Estimated by a model fitted to DFT

crystal	symmetry	case	theory	E<sub>bind</sub> (Lu<sub>Hf</sub><sup>-</sup> + N<sub>O</sub><sup>2+</sup> -> (Lu<sub>Hf</sub>-N<sub>O</sub>)<sup>+</sup>, > 0 is attractive) [eV]
monoclinic hafnium dioxide	P2<sub>1</sub>/c, no. 14	nitrogen–lutetium defect pair (N<sub>O</sub>–Lu<sub>Hf</sub>)	ML-hybrid DFT (HSE06)	0.68